Estimated by a model fitted to DFT

a Ti3InN(100)/Cu2ZnSnSe4(100) stack was studied in surrogate r2SCAN+rVV10 (remark: this method failed a lab check: work of separation), where its work of separation (WoS) equals 2.6 J m⁻².

Ca(001) on LaInO3(010) (orthorhombic perovskite structure) was studied in surrogate r2SCAN+rVV10 (remark: this method failed a lab check: a work of adhesion's change between two substrates), where its interfacial cleavage energy equals 3.4 J m⁻².

a Mo3Al2C(110)/TiAl(101) stack was studied in surrogate r2SCAN+rVV10, where its work of separation (WoS) equals 3.7 J m⁻².

a V3Sn(100)/CdCN2(01-12) stack was studied in surrogate r2SCAN+rVV10 (remark: this method failed a lab check: work of separation), where its work of separation (WoS) equals 1.6 J m⁻².

C2/m Nb2Se(001) on I4/mcm KInTe2(110) was studied in surrogate r2SCAN+rVV10 (remark: this method failed a lab check: work of separation), where its work of separation (WoS) equals 0.7 J m⁻².

Within surrogate r2SCAN+rVV10, P-3m1 Nd2O2Se(0001) on P63/mmc Sc2O2S(0001) is found to have a work of separation (WoS) of 1.2 J m⁻².

Within surrogate r2SCAN+rVV10, a Cd(0001)/NbTe2(10-1) stack is found to have a work of separation (WoS) of 0.5 J m⁻².

Within surrogate r2SCAN+rVV10, a SrMnO3(111)/ZnPdF6(01-12) stack is found to have a work of separation (WoS) of 1.5 J m⁻².